Estimates, from a fitted model

# ML-estimated fundamental gap [eV]; ML-estimated bulk modulus B [GPa]
Al0.64C0.0195In0.1105Ga0.23N | 4.2, 187
BiBr0.92Cl0.08O | 2.8, 43.6
KScW2O6 | 1.0, 174
ZnS0.9Se0.1 | 3.4, 76
EuBiW1.92Te0.08O9 | 3.7, 96
TmP2BiO8 | 4.4, 92
SO(P2O7) | 8.0, 30.4
LaBiSSi0.05Te0.95O | 0.45, 53